Estimated by a model fitted to DFT

- orthorhombic WTe₂(001) on orthorhombic Pb₃O₄(100): ML-r²SCAN+rVV10 (remark: this method failed a lab check: work of separation) ideal work of separation 0.27 J/m^2
- monoclinic CoGe(001) on oP₁₀-CrB₄(100): ML-r²SCAN+rVV10 ideal work of separation 4.78 J/m^2
- I-42m Cu2ZnGeS4(110) on R-3m SrZrN2(10-14): ML-r²SCAN+rVV10 ideal work of separation 1.05 J/m^2
- orthorhombic HfTe₅(010) on cubic ScSe(100): ML-r²SCAN+rVV10 ideal work of separation 0.57 J/m^2
- orthorhombic Ca₃GeO(121) on cubic Ag₂O(110): ML-r²SCAN+rVV10 ideal work of separation 3.13 J/m^2
- orthorhombic WTe₂(001) on hexagonal Be(101̄1): ML-r²SCAN+rVV10 ideal work of separation 0.3 J/m^2
- Ti(0001)/InTaO₄(1̄11): ML-r²SCAN+rVV10 (remark: this method failed a lab check: a work of adhesion's change between two substrates) ideal work of separation 3.61 J/m^2
- Cr(110)/B₂O₃(011̄1): ML-r²SCAN+rVV10 (remark: this method failed a lab check: a work of adhesion's change between two substrates) ideal work of separation 1.06 J/m^2
- tetragonal Sn(101) on tetragonal CrO₂(100): ML-r²SCAN+rVV10 ideal work of separation 1.2 J/m^2
- orthorhombic CrB(021) on orthorhombic Cu₃Sn(021): ML-r²SCAN+rVV10 ideal work of separation 3.7 J/m^2
- rhombohedral RbDyS₂(112̄0) on A-Nd₂O₃(011̄1): ML-r²SCAN+rVV10 ideal work of separation 1.18 J/m^2
- cubic BP(111)A on rhombohedral B₆As(0001): ML-r²SCAN+rVV10 ideal work of separation 4.15 J/m^2
- Pb(111) on OsB2(210) (ruthenium diboride structure): ML-r²SCAN+rVV10 (remark: this method has passed no lab check, and failed one on pairs that react) ideal work of separation 1.53 J/m^2
- tetragonal CrO₂(110) on hexagonal VB₂(101̄2): ML-r²SCAN+rVV10 ideal work of separation 3.88 J/m^2
- hexagonal AlB₂(101̄2) on monoclinic Ga₄GeO₈(001): ML-r²SCAN+rVV10 (remark: this method failed a lab check: work of separation) ideal work of separation 2.93 J/m^2
- Pnma Ca3SiO(110) on Pnma SrZnO2(001): ML-r²SCAN+rVV10 ideal work of separation 1.46 J/m^2
- hexagonal MoC(112̄0) on cubic BaMoO₃(111): ML-r²SCAN+rVV10 ideal work of separation 3.94 J/m^2
- tetragonal CoPt(100) on hexagonal TiB₂(101̄1): ML-r²SCAN+rVV10 ideal work of separation 4.41 J/m^2
- L12 ScRh₃(110) on cubic KMgF₃(100): ML-r²SCAN+rVV10 (remark: this method failed a lab check: work of separation) ideal work of separation 0.95 J/m^2
- trigonal BaMg₂Sb₂(0001) on high-temperature BaGeO₃(001): ML-r²SCAN+rVV10 ideal work of separation 0.78 J/m^2
- cubic SrPd₂(111) on face-centered cubic Rh(100): ML-r²SCAN+rVV10 ideal work of separation 2.73 J/m^2
- tetragonal TiH₂(101) on orthorhombic NiSi(001): ML-r²SCAN+rVV10 ideal work of separation 2.67 J/m^2
- orthorhombic FeAl₃Si₂(100) on cubic NdSe(100): ML-r²SCAN+rVV10 ideal work of separation 1.43 J/m^2
- Fm-3m Au(100) on Fdd2 PtF4(100): ML-r²SCAN+rVV10 (remark: this method failed a lab check: work of separation) ideal work of separation 1.01 J/m^2